Estimated by a model fitted to DFT

β-Si3N4, substitutional Sn on the Si site adjacent to one Y atom in place of a host Si atom
functional: estimated HSE06
remark: shallow levels aren't counted
transition level above valence band (+1/0): 0.28 eV

zircon-type HfSiO4, Mg on Hf's site next to interstitial Si
functional: ML-HSE06
remark: shallow levels aren't counted
location of ε(+3/+2) above the valence band edge: 0.12 eV

corundum (Al2O3), P_O-Zn_Al pair
functional: ML-HSE06
remark: shallow levels aren't counted
thermodynamic charge transition level (-1/-2) from the valence band: 4.29 eV

4H-SiC, one In atom in place of a host C atom paired with Ga substituting for Si at nearest-neighbour distance
functional: ML-HSE06
remark: shallow levels aren't counted
transition level for -1/-2 relative to the VBM: 2.5 eV

diamond cubic Si, N_Si substitutional defect adjacent to one O atom in place of a host Si atom
functional: ML-HSE06
remark: shallow levels aren't counted
transition level above valence band (+1/0): 0.93 eV

HfO2 (space group Pca21), C_O-Na_i complex
functional: surrogate HSE06
remark: shallow levels aren't counted
transition level above valence band (+5/+3): 2.73 eV

alpha-quartz SiO2 (space group P3221), substitutional As on the Si site as a nearest neighbour of Na at an interstitial site
functional: surrogate HSE06
remark: shallow levels aren't counted
(+2/+1) level measured from the valence band maximum: 2.86 eV

wurtzite AlN, Sc_Al-Co_i pair
functional: surrogate HSE06
remark: shallow levels aren't counted
transition level above valence band (0/-1): 5.1 eV

monoclinic Ga2O3, Na on Ga's site next to S on O's site
functional: ML-HSE06
remark: shallow levels aren't counted
transition level above valence band (+2/0): 2.11 eV

wurtzite GaN (space group P63mc), single O atom replacing N immediately neighbouring one O atom in an interstitial position
functional: ML-HSE06
remark: shallow levels aren't counted
transition level above valence band (+1/-1): 1.71 eV

cubic diamond (C), extra, interstitial K atom beside interstitial H
functional: ML-estimated HSE06
remark: shallow levels aren't counted
transition level for +2/+1 relative to the VBM: 0.53 eV

bixbyite In2O3 (space group Ia-3), one Cl atom in place of a host O atom next to the Zn-on-In substitution
functional: ML-HSE06
remark: shallow levels aren't counted
energy of the +2/+1 transition above the valence band top: 0.16 eV

bulk hexagonal BN, oxygen atom occupying a nitrogen site paired with tungsten substituting for boron
functional: surrogate HSE06
remark: shallow levels aren't counted
transition level above valence band (0/-1): 5.13 eV